| Crystal | Method | Remark | Result |
|---|---|---|---|
| I41/amd TiO2(101) on Fm-3m SrO(100), fit 2 | ML-r2SCAN+rVV10 with HSE06 band edges | - | hole barrier from TiO2 into SrO -2.12 eV |
| ZnS(110) (F-43m) contacted by MoP(0001) (P-6m2) | ML-r2SCAN+rVV10 with HSE06 band edges | this method failed a lab check | electron injection barrier 1.15 eV |